Estimates for ideal, clean interfaces

## orthorhombic BaTiO₃(010) grown on YPtSb(110)
ML-estimated r2SCAN+rVV10 results
work of separation: 1.4 J/m²

## NbP(101) grown on AuZn(100)
ML-estimated r2SCAN+rVV10 results
work of separation: 2.58 J/m²